Learned estimates of DFT results (not calculations):

Crystal  Space group  Theory  Largest piezoelectric energy harvesting (PEH) figure of merit [GPa]
Zr2Ni2InSb  I-42d, tetragonal  ML-DFT-r2SCAN  0.11
CdGaGeTe2S  C2, monoclinic  ML-DFT-r2SCAN  0.52
Sr8HfTi3O4F24  R3, rhombohedral  ML-DFT-r2SCAN  1.44
KVP2Se6  P1, triclinic  ML-r2SCAN+rVV10 and HSE06  1.37
Hg(BrO3)2  Pmn21, orthorhombic  ML-r2SCAN and HSE06  1.99
InCr5Se8  F-43m  ML-r2SCAN and HSE06  0.05
BaAg2GeS4  R32  ML-DFT-r2SCAN  0.23
SnTa3O8  P1, triclinic  ML-PBEsol+U  6.50
YScP2O8  I-4m2  ML-DFT-r2SCAN  1.08
CoGeON  I222  ML-r2SCAN and HSE06  2.75
ordered Mg0.8Hg0.2Se  R3m, rhombohedral  ML-r2SCAN+rVV10 and r2SCAN  1.35
CaYMnSnO6  P1  ML-r2SCAN+U and HSE06  1.38
TiP3O8  Cm, monoclinic  ML-r2SCAN+U and HSE06  1.73
AlCr2VO6  R3  ML-r2SCAN+U and HSE06  2.53
BiGaTe2  P1, triclinic  ML-r2SCAN+rVV10 and r2SCAN  4.33
ordered ZnTe0.2Se0.8  P3m1, trigonal  ML-r2SCAN+rVV10 and r2SCAN  0.12